* MgS0.4375Te0.5625/AlAs0.25Sb0.75 on GaSb(110): ML-HSE06 + spin-orbit coupling (remark: this method failed a lab check) valence band discontinuity ΔE$_v$ (positive if higher in MgS$_{0.4375}$Te$_{0.5625}$) -1.4 eV
* monolayer SnO on HfTe2: ML-r2SCAN+rVV10 W$_{ad}$ (unrelaxed) 0.2 J/m^2